According to ML-r²SCAN+rVV10, the (100) face of orthorhombic Na2SnTeSe2 (#36) has a surface energy γ of 0.26 J/m².